These calculated values have been blurred a little, so none is exact.

The table lists the approximate DFT (r2SCAN) top of the highest hop in which the guest moves for tantalum-vacancy-assisted migration of tantalum-site nickel in WC-type TaN (P-6m2) as about 1.70 eV.
With the approximate r²SCAN+rVV10 with HSE06 band edges functional, the electron barrier for Y(0001) bonded to β-YF3-structured YF3(001) works out to about 2.7 eV.
According to approximate dielectric-dependent hybrid+SOC, the hole barrier from the first layer into the second for the KNbO3/Sr0.5Pb0.5TiO3 heterojunction, pseudomorphic on PrScO3(001) equals about -0.70 eV.
Method: approximate DFT (r2SCAN); property: segregation energy (from the interior of AlN); structure: Mg substituting for Al or Ga at the AlN/GaN(0001) interface (2.85×10¹⁴ per cm²); value: about -0.26 eV.
Density functional theory with approximate r²SCAN+rVV10 with HSE06 band edges puts the electron barrier from the lower sheet into the upper for Sb2Te2Se on HfS3 at 0.77 eV.
If you need the migration barrier (within the (0 0 1) plane) for interstitial silicon (Si_i) diffusion in ordered zinc-blende InGaAs2 (P-4m2, 2+ charge state), approximate DFT (r2SCAN) gives 0.80 eV.
At the approximate DFT (r2SCAN) level, the unrelaxed work of separation for the crystalline MoWN2/amorphous Al2O3 interface, with 7 interfacial O atoms per nm² (remark: a learned potential made the glass) is 2.95 J/m².
We report the approximate DFT (r2SCAN) segregation energy at the deepest site for the W host with Li solute at T = 700 K as -0.90 eV.
For the transition level above valence band (-1/-2) for the Ca_Ga–Li_Ga complex in monoclinic Ga2O3, the approximate DFT (r2SCAN) value is 0.36 eV.
Applied to the SiGe(100)/MoIr3 interface (remark: this method failed its lab check), approximate r²SCAN with HSE06 band edges gives the hole barrier as about 0.0 eV.
In approximate DFT (r2SCAN), the top of the highest hop in which the guest moves associated with Mn migration by the vacancy mechanism in Ni (Fm-3m, fcc, on Ni's site, paired with a vacancy of Ni) is 0.35 eV.
Approximate r²SCAN+rVV10 with HSE06 band edges electron barrier for Cu(111) bonded to β-NaFeO2-structured LiGaO2(010): about 1.7 eV.
In the case of F on O's site next to N on O's site in rhombohedral LaAlO3 (R-3c), the binding energy (positive if they attract) (F_O(+1) + N_O(-1) → F_O–N_O(0)) from approximate DFT (r2SCAN) is 0.2 eV.
The approximate DFT (r2SCAN) prediction for the migration barrier (in all three dimensions) of interstitial vanadium diffusion in ordered zinc-blende SiGe (F-43m, 2+ charge state, unpaired electrons: 3) is about 1.6 eV.
Approximate hybrid DFT (HSE06) transition level below conduction band (+1/0) for Li on Ga's site in β-Ga2O3 (C2/m): about 3.15 eV.
We report the approximate HSE06+SOC hole barrier from the first layer into the second for In0.375Ga0.625As/InP on InP(110) as about 0.50 eV.
